Machine-learning estimates, not calculations

1. 4H-SiC, As_Si-Mg_Si complex: estimated HSE06 (remark: shallow levels aren't counted) transition level for +1/0 relative to the VBM 0.31 eV
2. wurtzite GaN, complex of Mn replacing a Ga atom and substitutional Mn on the Ga sublattice: estimated HSE06 (remark: shallow levels aren't counted) transition level above valence band (+1/0) 0.85 eV
3. polar orthorhombic HfO2, vacancy of Hf next to interstitial K: surrogate HSE06 (remark: shallow levels aren't counted) location of ε(+1/-1) above the valence band edge 1.46 eV
4. monoclinic ZrO2 (space group P21/c, no. 14), defect pair of an interstitial vanadium atom and an interstitial potassium atom: ML-HSE06 (remark: shallow levels aren't counted) transition level above valence band (+4/+3) 2.21 eV
5. cubic diamond (C), Cl-on-C substitution with interstitial Cu as its nearest neighbour: ML-predicted HSE06 (remark: shallow levels aren't counted) location of ε(0/-1) above the valence band edge 4.17 eV
6. hafnon, HfSiO4, nearest-neighbour pair of Zn at a site normally held by Si and the Be_Hf substitutional defect: ML-estimated HSE06 (remark: shallow levels aren't counted) +1/0 charge-state transition energy above the VBM 0.51 eV
7. rhombohedral LaAlO3 (space group R-3c), Mn on the La site beside Be replacing a La atom: ML-HSE06 (remark: shallow levels aren't counted) transition level above valence band (+1/0) 0.79 eV
8. bixbyite In2O3, interstitial Be next to interstitial F: ML-HSE06 (remark: shallow levels aren't counted) +2/+1 level, VBM-referenced 0.1 eV